Machine-learning estimates, not calculations

Crystal, Symmetry, System, Method, Remark, Result
polar orthorhombic HfO2, -, Si on Hf's site next to interstitial C, ML-estimated HSE06, -, pair binding energy (Si_Hf(0) + C_i(+2) → Si_Hf–C_i(+2)) 2.66 eV
"Hf0.5Zr0.5O2 in hafnia's polar orthorhombic form, with Hf and Zr in alternate (001) planes", -, substitutional C on the O site and the N_i defect side by side, ML-estimated HSE06, -, neutral binding energy 2.81 eV
rutile GeO2, -, C_O–V_O complex with charge 0, estimated r2SCAN, -, hopping barrier for long-range diffusion 2.84 eV
beta-Si3N4, P63/m, Ge on Si's site next to In on Si's site, surrogate HSE06, -, complex binding energy for total charge -3 -0.72 eV
In2O3, Ia-3, "mobile interstitial Mo carrying total charge +1, bixbyite", ML-estimated r2SCAN, -, migration barrier 1.47 eV
2H-AlN, -, nearest-neighbour configuration of the O interstitial and Ta at a site normally held by Al, ML-HSE06, shallow levels aren't counted, distance of the 0/-1 level below the conduction band 0.84 eV
zircon-type HfSiO4, -, complex of Mg in place of one Si atom and a F_i interstitial, surrogate HSE06, shallow levels aren't counted, transition level for +1/0 relative to the VBM 0.73 eV
"crystalline InGaZnO4, with Ga and Zn ordered in rows", -, single Hf atom replacing Ga with substitutional Zn on the Ga site as its nearest neighbour, ML-predicted HSE06, -, "complex binding energy, Hf_Ga(+1) + Zn_Ga(0) → Hf_Ga–Zn_Ga(+1) 0.16 eV"
"SiGe, ordered as zinc blende (the real alloy is random)", -, Cr(i) carrying total charge 0, estimated r2SCAN, -, kinetic barrier to long-range diffusion 0.8 eV
wurtzite GaN, P63mc, nearest-neighbor pair of a Nb_Ga substitution and N at a Ga site, estimated HSE06, shallow levels aren't counted, ε(+1/0) referenced to the valence band edge 2.37 eV
c-silicon, -, complex of a Mn interstitial and a vanadium interstitial, ML-HSE, -, "association energy (EF at midgap, positive = bound) 0.72 eV"
4H-SiC, -, single C interstitial adjacent to a single K interstitial, surrogate HSE06, -, binding energy (attraction positive) for C_i(+2) + K_i(+1) → C_i–K_i(+3) -0.68 eV